A fitted model's guesses for materials that may not exist.

The Ni_Mg defect in CuMg2AlSe4 (space group I-42m, #121) was studied in ML-HSE06 hybrid DFT (remark: further charges may be stable), where its (0/-) acceptor level above the valence band equals 1.87 eV.

The Vac_Cs defect in Cs3VO4 (caesium orthovanadate) (space group C2/c, #15) was studied in ML-r²SCAN with HSE06 band edges (remark: further charges may be stable), where its (0/-) acceptor level above the valence band equals 1.29 eV.

The V_Hf defect in HfO2 (hafnium dioxide) (space group C2/m, #12) was studied in ML-HSE06 hybrid DFT (remark: further charges may be stable), where its (0/-) acceptor level above the valence band equals 1.68 eV.

The N_i defect in Ba3Ra2Sn5N10 (space group P4/nmm, #129) was studied in ML-HSE06 hybrid DFT (remark: further charges may be stable), where its (0/-) acceptor level above the valence band equals 1.56 eV.

Within ML-r²SCAN with HSE06 band edges, the Ni_Na defect in KNaPtP2 (space group Cmcm, #63) (remark: further charges may be stable) is found to have a (0/-) acceptor level above the valence band of 0.77 eV.

N on O's site in YBiO3 (space group R3c) was studied in ML-r²SCAN with HSE06 band edges (remark: further charges may be stable), where its (0/-) acceptor level above the valence band equals 1.51 eV.

Within ML-r²SCAN+rVV10 with HSE06 band edges, the Se_Lu defect in Lu2Se2S (space group I41md, #109) (remark: further charges may be stable) is found to have a (0/-) acceptor level above the valence band of 0.93 eV.

The N_O defect in Y3Hf3B3O16 (space group P1, #1) was studied in ML-r²SCAN with HSE06 band edges (remark: further charges may be stable), where its (0/-) acceptor level above the valence band equals 2.42 eV.

The Ni_Mg defect in Mg2SiS4 (space group Pnma, #62) was studied in ML-r²SCAN with HSE06 band edges (remark: further charges may be stable), where its (0/-) acceptor level above the valence band equals 3.28 eV.

Within ML-HSE06 hybrid DFT, the N_O defect in MgO2 (magnesium dioxide) (space group C2/c, #15) (remark: further charges may be stable) is found to have a (0/-) acceptor level above the valence band of 3.28 eV.

Within ML-r²SCAN with HSE06 band edges, the Zr_Y defect in Cs3Y(PO4)2 (space group P21, #4) (remark: further charges may be stable) is found to have a (0/-) acceptor level above the valence band of 6.20 eV.

The Mg_Al defect in AlAs (aluminium arsenide) (space group F-43m, #216) was studied in ML-r²SCAN+rVV10 with HSE06 band edges (remark: further charges may be stable), where its (0/-) acceptor level above the valence band equals 0.14 eV.

The N_O defect in Pb2(BO3)Br (space group P321, #150) was studied in ML-HSE06 hybrid DFT (remark: further charges may be stable), where its (0/-) acceptor level above the valence band equals 1.53 eV.

The Cd_Ag defect in beta-AgCuPO4 was studied in ML-r²SCAN with HSE06 band edges (remark: further charges may be stable), where its (0/-) acceptor level above the valence band equals 2.82 eV.

Fe on Zn's site in AgZn2GaO4 (space group I-42m) was studied in ML-r²SCAN with HSE06 band edges (remark: further charges may be stable), where its (0/-) acceptor level above the valence band equals 2.41 eV.

Within ML-HSE06 hybrid DFT, a vanadium-on-lanthanum substitution in La4Si2O7Se3 (space group I41/amd, #141) (remark: further charges may be stable) is found to have a (0/-) acceptor level above the valence band of 0.86 eV.

Within ML-r²SCAN+rVV10 with HSE06 band edges, Te on As's site in BaAs2 (space group Pc) (remark: further charges may be stable) is found to have a (0/-) acceptor level above the valence band of 0.62 eV.

F on O's site in C6H8O4 (space group P-1) was studied in ML-r²SCAN+rVV10 with HSE06 band edges (remark: further charges may be stable), where its (0/-) acceptor level above the valence band equals 4.25 eV.

The N_O defect in GdMoO4Cl (space group P-1, #2) was studied in ML-DD-RSH-CAM (remark: further charges may be stable), where its (0/-) acceptor level above the valence band equals 2.25 eV.

Within ML-HSE06 hybrid DFT, Be on B's site in Li3BO3 (space group P21/c) (remark: further charges may be stable) is found to have a (0/-) acceptor level above the valence band of 1.48 eV.

The N_S defect in InGe2S (space group P-3m1, #164) was studied in ML-HSE06 hybrid DFT (remark: further charges may be stable), where its (0/-) acceptor level above the valence band equals 0.07 eV.

Within ML-r²SCAN with HSE06 band edges, the Be_Sc defect in MgSn(ScO3)2 (space group Pm, #6) (remark: further charges may be stable) is found to have a (0/-) acceptor level above the valence band of 1.38 eV.

The N_Se defect in MgCd2Se2S (space group Cmc21, #36) was studied in ML-DD-RSH-CAM (remark: further charges may be stable), where its (0/-) acceptor level above the valence band equals 1.02 eV.

Within ML-DD-RSH-CAM, Bi on Sr's site in SrB2S4 (space group P21/c) (remark: further charges may be stable) is found to have a (0/-) acceptor level above the valence band of 2.77 eV.

Within ML-HSE06 hybrid DFT, the V_Na defect in NaNiSbS3 (space group P212121, #19) (remark: further charges may be stable) is found to have a (0/-) acceptor level above the valence band of 0.22 eV.

Al on Ge's site in MgGeO3 (space group C2/c) was studied in ML-r²SCAN with HSE06 band edges (remark: further charges may be stable), where its (0/-) acceptor level above the valence band equals 1.38 eV.

The S_Cl defect in Na3Zr2ClO6 (space group Cm, #8) was studied in ML-HSE06 hybrid DFT (remark: further charges may be stable), where its (0/-) acceptor level above the valence band equals 2.36 eV.

The O_i defect in CdAg2O2 (space group I41/amd, #141) was studied in ML-r²SCAN with HSE06 band edges (remark: further charges may be stable), where its (0/-) acceptor level above the valence band equals 1.19 eV.

The P_i defect in RaSrMgP2 (space group Cmc21, #36) was studied in ML-r²SCAN with HSE06 band edges (remark: further charges may be stable), where its (0/-) acceptor level above the valence band equals 0.95 eV.

The C_P defect in Sr3P4 (space group Fdd2, #43) was studied in ML-HSE06 hybrid DFT (remark: further charges may be stable), where its (0/-) acceptor level above the valence band equals 1.24 eV.

Within ML-HSE06 hybrid DFT, the Cl_O defect in Sn2O(SO4) (ditin(II) oxide sulfate) (space group P-421c, #114) (remark: further charges may be stable) is found to have a (0/-) acceptor level above the valence band of 1.82 eV.

The As_S defect in Pd3V2S8 (space group Pbam, #55) was studied in ML-r²SCAN with HSE06 band edges (remark: further charges may be stable), where its (0/-) acceptor level above the valence band equals 0.55 eV.